Machine-learning estimates for known or invented materials:

Compound; Symmetry; System; Method; Remark; Result
BeNa2K2P2; #166; P on the Be site (P_Be); ML-r2SCAN with HSE06 band edges; further charges may be stable; (0/−) CTL above the VBM 1.41 eV
AlSb/In0.1875Al0.8125As0.25Sb0.75 interface (substrate: AlAs0.375Sb0.625(001)); -; -; ML-HSE06+SOC; this method failed a lab check; Ev(AlSb) - Ev(In0.1875Al0.8125As0.25Sb0.75) 0.06 eV
amorphous Y50Al27Si23 oxide; -; -; an ML model of a learned potential; -; ρ_mass 4.05 g/cm^3
KUH2Cl8; P-1; (10-1) surface; ML-r2SCAN+rVV10; -; E_surf 0.14 J/m²